These calculated values have been blurred a little, so none is exact

{"compound": "Hf0.5Zr0.5O2 in hafnia's polar orthorhombic form, with Hf and Zr in alternate (001) planes", "system": "Y at a site normally held by Hf and F substituting for O on neighbouring sites", "method": "approximate HSE06", "neutral binding energy [eV]": 5.42}
{"compound": "wurtzite ZnO", "space_group": "P63mc", "system": "Li interstitial beside a Li_Zn substitution", "method": "approximate HSE06", "remark": "a level of Li_Zn(0) may be missing; Li_Zn probably holds its hole too weakly here", "binding energy with pair and constituents neutral [eV]": 3.23}
{"compound": "beta-Si3N4", "system": "Ti in place of one Si atom beside substitutional Si on the N sublattice", "method": "approximate HSE06", "binding energy (positive if they attract) (Si_N(+1) + Ti_Si(0) → Si_N–Ti_Si(+1)) [eV]": 0.51}
{"compound": "bixbyite In2O3", "space_group": "Ia-3", "system": "nearest-neighbor pair of a vacant In site and F in place of one O atom", "method": "approximate HSE06", "binding energy with the Fermi level at the conduction band's bottom [eV]": 1.8}